At the ML-r2SCAN on a learned potential's paths level, O migration by the vacancy mechanism in Lu2Hf2O7 in Fd-3m (charge: -2, path: the easiest) shows an activation energy for migration of 0.7 eV.
According to ML-r2SCAN, trigonal Cr1 Mo2(01-11) in P-3m1, trigonal has a work function φ of 4.3 eV.
According to ML-r2SCAN+rVV10, cubic Ba2 Cd4 Li5 Pt2 Sr3 in F-43m, cubic has an estimated VBM–CBM gap of 0.0 eV.
At the ML-r2SCAN level, tetragonal Al1 H5 Rb2 in P4/mmm, tetragonal shows a m_h of 1.0 m_e.
According to ML-r2SCAN with HSE06's shift, amorphous yttrium lutetium oxynitride (Lu/(Y+Lu) = 0.1, N/(N+O) = 0.94) (remark: a learned potential made the glass; this method failed a lab check) has an estimated optical gap E_opt from Tauc extrapolation of 2.6 eV.
At the ML-r2SCAN with HSE06 band edges level, Sc_{Ti} in monoclinic O8 Sc4 Ti1 in C2/m, monoclinic (remark: further charges may be stable) shows an ε(0/−) − E_v of 0.9 eV.
According to ML-RPBE, orthorhombic Hf1 N2 V1(103) in Pnma, orthorhombic has a ΔE_N (RPBE) of -1.0 eV.
At the ML-HSE06 level, monoclinic C6H10CdN4O8S2 in P21/c, monoclinic shows an estimated VBM–CBM gap of 5.9 eV.
At the ML-r2SCAN level, amorphous Bi0.89P0.09Al0.02O1.59 (remark: a learned potential made the glass) shows a static dielectric constant ε_0 of 25.
At the ML-r2SCAN+U level, perovskite neodymium orthochromite(010) (remark: 4f levels left out) shows an ionization energy of 4.9 eV.
According to ML-r2SCAN+rVV10, cubic Ba3 N1 Te1(110) in Pm-3m, cubic has a work function φ of 2.4 eV.
According to ML-r2SCAN, monoclinic Al6 Ga1 Zn5 in C2/m, monoclinic has a bulk modulus B of 88 GPa.